{"formula": "Na2SrNpS4", "sg": "Imm2", "xc": "ML-r2SCAN+rVV10", "mh [mₑ]": 3.2}
{"formula": "Si14H26N2O12Zn", "sg": "P-1", "xc": "ML-r2SCAN+rVV10", "mh [mₑ]": 7}